formula	functional	remark	conduction-band offset ΔE_c (insulator minus the semiconductor) [eV]
amorphous Sc0.5Si0.5N1.17 in contact with 1L WSe2	ML-r2SCAN with hybrid band edges	a learned potential made the glass; this method failed a lab check	1.05